Machine-learning estimates, not calculations

compound	symmetry	system	theory	remark	(3-/4-) level relative to the valence band maximum [eV]
monoclinic hafnium(IV) oxide	P2₁/c	complex formed by substitutional iron on the hafnium site and substitutional iron on the hafnium site (Fe_Hf–Fe_Hf)	ML-predicted hybrid DFT (HSE06)	shallow levels aren't counted	3.88